Estimates, from a fitted model

Quick answer: MnGe(OH)6 has a room-temperature ML-estimated bulk modulus of 55 GPa.
Using Sr₄SmNbTeO₇? Its ML-estimated modulus of compression is 100 GPa.